| Formula | Space group | Method | Result |
|---|---|---|---|
| CaMgO2 | Cmc2_1 | ML-HSE06, on the structure from r2SCAN | electronic permittivity in HSE06 3.0 |
| RbSiNH4F14 | I-4 | ML-DFT-r2SCAN | electronic permittivity by r2SCAN 1.9 |
| PrHf3F15 | R3m | ML-DFT-HSE06 | electronic permittivity 2.3 |
| TbNbO4 | I4_1/amd | ML-DFT-HSE06 | electronic permittivity 3.6 |
| Cs4V2O7 | C2/m | ML-DFT-HSE06 | electronic permittivity 2.8 |
| Sr2Y2Zn3O8 | C2/c | ML-DFT-HSE06 | electronic permittivity 3.6 |
| C12H11ClO | Cc | ML-DFT-HSE06 | electronic permittivity 2.9 |
| SrSiS3 | C2/c | ML-DFT-HSE06 | electronic permittivity 4.2 |
| Cd4Te3Se | P-43m | ML-r2SCAN and r2SCAN+rVV10 | electronic permittivity 7.3 |
| K3Rh2O4 | Cmcm | ML-DFT-HSE06 | electronic permittivity 6.1 |
| Nb3Bi9H14C11O26 | R3m | ML-DFT-HSE06 | electronic permittivity 4.6 |
| Lu(TeO3)F | Pnna | ML-DFT-HSE06 | electronic permittivity 3.2 |
| La2SbS5Br | Pnma | ML-r2SCAN and r2SCAN+rVV10 | electronic permittivity 7.7 |
| La2NiSiO6 | R3 | ML-DFT-r2SCAN | electronic permittivity 4.7 |
| NaLiV2O5·2H2O | C2/c | ML-DFT-r2SCAN | electronic permittivity 3.2 |
| Cs3K9Mo4Cl24 | P4_1 | ML-DFT-HSE06 | electronic permittivity 2.7 |
| ZnSiP2 | I-42d | ML-HSEsol | electronic permittivity 9 |
| CaLu2B10O19 | C2 | ML-DFT-HSE06 | electronic permittivity 2.7 |
| La2HfN2Se2 | P-1 | ML-DFT-r2SCAN | electronic permittivity 7.5 |
| LiYNbO5 | Fdd2 | ML-DFT-r2SCAN | electronic permittivity 4.1 |
| La3Ga5GeO14 | P3 | ML-DFT-r2SCAN | electronic permittivity 3.8 |
| ZnZrO3 | P2_1/c | ML-r2SCANh | electronic permittivity 4.3 |
| ZnY2ZrO6 | R3 | ML-DFT-HSE06 | electronic permittivity 3.9 |
| Ca4Gd2Zr2SeO8 | P1 | ML-DFT-r2SCAN | electronic permittivity by r2SCAN 7.1 |